{"formula": "monoclinic ZnCd2Te3", "sg": "Cc", "case": "substitutional Li on the Zn site (LiZn)", "xc": "ML-DFT-HSE06", "remark": "further charges may be stable", "trap level Et − Ev (0/1-) [eV]": 0.03}